A fitted model's guesses for real and hypothetical materials (not simulated directly):

With ML-r2SCAN, we obtain for LiGdSiO$_{4}$ in Pnma a r2SCAN gap without SOC of 5.15 eV.